| Crystal | Space group | Theory | Bulk resistivity at room temperature [μΩ-cm] |
|---|---|---|---|
| CaAg₃Ga₂ | #191 | ML-DFT-r2SCAN | 16.2 |